# Learned estimates of DFT results (not simulated directly)

| crystal | symmetry | system | theory | remark | result |
|---|---|---|---|---|---|
| monoclinic Rb2HPO4 | P2_1 | - | ML-r2SCAN | - | mean electron effective mass 0.5 m_e |
| orthorhombic MgMnCaO4 | Pmc2_1 | - | ML-r²SCAN+U | - | bulk modulus 167 GPa |
| Pd(111)/TaN-ended Ta2N(10−11) | - | - | ML-r²SCAN+rVV10 | this method failed a lab check | work of separation 3.5 J/m² |
| (11-20)-oriented rhombohedral FeBeLuO4 surface | R3m | - | ML-r²SCAN+U | - | ionization energy 5.4 eV |
| Cu2BaO4 | I41/amd | - | ML-r2SCAN | - | electronic permittivity 5.2 |
| monoclinic HfBa2Te4 | P2_1/m | - | ML-r²SCAN+U+rVV10 and HSE06 | - | electronic permittivity 5.9 |
| (110)-oriented tetragonal PdLaBa2 surface | P4/nmm | - | ML-r2SCAN | - | work function 2.4 eV |
| hexagonal Al2RaO4 | P6_322 | - | ML-r²SCAN+rVV10 | - | shear modulus 46 GPa |
| (001)-oriented tetragonal Ni2ThSi2 surface | P4/nmm | - | ML-r2SCAN | - | work function 3.1 eV |
| hexagonal InCuHo | P-62m | - | ML-r2SCAN | - | shear modulus 46 GPa |
| V | I-43m | dilute Ir solute | ML-r2SCAN | - | heat of solution from its element -2.2 eV |
| triclinic MnBa2Si2O7 | P1 | - | ML-r²SCAN+U | - | bulk modulus 78 GPa |
| Hf(0001)/Ta2O5(100) | - | - | ML-r²SCAN+rVV10 with HSE06 band edges | - | electron barrier 0.7 eV |
| Ta6Co23 | Fm-3m | - | ML-r2SCAN | - | shear modulus 112 GPa |
| film of RbBr(100) on SrGd2O4(100) | - | - | ML-r²SCAN+rVV10 with HSE06 band edges | 4f levels left out | valence offset (film less substrate) -1.1 eV |
| Rh2Sn on top of H-terminated diamond(100) | - | - | ML-r²SCAN with HSE06 band edges | this method failed a lab check | electron barrier 4.9 eV |